Task: estimate the ML-r2SCAN meta-GGA result for amorphous In88As8La4 oxide (remark: a learned potential made the glass).
Answer: static dielectric constant 16.1